Surrogate-model predictions

cubic CoSi2 (110)/orthorhombic Fe3C (010) interface by ML-predicted r²SCAN+rVV10 => work of separation per unit area 4.21 J/m^2
monazite-type LaVO4 (010)/tetragonal CdSiAs2 (110) interface by ML-predicted r²SCAN+rVV10 => work of separation per unit area 0.93 J/m^2
hexagonal ZrB2 (11-20)/fcc Pt (111) interface by ML-predicted r²SCAN+rVV10 => work of separation per unit area 5.25 J/m^2
LiYF4 (101)–Mo (110) interface by ML-predicted r²SCAN+rVV10 (remark: this method failed a lab check: a work of adhesion's change between two substrates) => interface separation energy 0.57 J/m^2
hexagonal TaB2 (0001)/tetragonal CuMnAs (001) interface by ML-predicted r²SCAN+rVV10 => work of separation per unit area 4.46 J/m^2
oP10-CrB4 (001)/trigonal CaCd2Sb2 (0001) interface by ML-predicted r²SCAN+rVV10 (remark: this method failed a lab check: work of separation) => work of separation per unit area 1.57 J/m^2
CaCu5-type ThIr5 (10-10)/orthorhombic Pd3Te2 (110) interface by ML-predicted r²SCAN+rVV10 => work of separation per unit area 2.89 J/m^2
cubic BaMoO3 (111)/antifluorite Na2O (111) interface by ML-predicted r²SCAN+rVV10 (remark: this method failed a lab check: work of separation) => work of separation per unit area 0.76 J/m^2